These calculated values have been blurred a little, so none is exact

With approximate HSE06, we obtain for a Si atom occupying a Hf lattice site complexed with a Zr atom occupying a Hf lattice site in m-HfO₂ (remark: some electrons of Si_Hf–Zr_Hf(-2) may be the host's own; some electrons of Si_Hf(-2) may be the host's own) a binding energy (positive if they attract) (Si_Hf(-2) + Zr_Hf(0) → Si_Hf–Zr_Hf(-2)) of 0.09 eV.
With approximate HSE06, we obtain for Ge migration by the vacancy mechanism in ZrO2 (P21/c) (monoclinic, on Zr's site, paired with a vacancy of Zr, charge -4) a migration barrier (along [0 0 1]) of 2.39 eV.